A fitted model's guesses for known or invented materials.

Within ML-r²SCAN, orthorhombic Pd$_{14}$Bi$_6$SnZn$_2$ (space group Cmmm) is found to have a spectral reflectance R(λ) at 650 nm of 63.4 %. Within ML-r²SCAN, tetragonal Zn$_6$PdCa (space group P4/mmm) is found to have a spectral reflectance R(λ) at 650 nm of 84.5 %. Within ML-r2SCAN+rVV10, monoclinic La$_4$PTe$_2$O (space group P2/m) is found to have a spectral reflectance R(λ) at 650 nm of 19.5 %. Within ML-r²SCAN, Sr2Zn3Ge (space group Pmm2) is found to have a spectral reflectance R(λ) at 650 nm of 58.6 %. Within ML-r2SCAN+rVV10, orthorhombic ZnAg$_2$GeTe$_2$Se$_2$ (space group Fmm2) is found to have a spectral reflectance R(λ) at 650 nm of 26.4 %. orthorhombic Pd$_3$CrB$_2$ (space group Fmm2) was studied in ML-r²SCAN, where its spectral reflectance R(λ) at 650 nm equals 55.4 %. Within ML-r²SCAN, hexagonal Zn$_3$Ir$_3$Co$_2$ (space group P$\bar{6}$m2) is found to have a spectral reflectance R(λ) at 650 nm of 62.2 %. tetragonal Al$_2$Cu$_2$Rh$_2$TiSc (space group P$\bar{4}$m2) was studied in ML-r²SCAN, where its spectral reflectance R(λ) at 650 nm equals 49.0 %.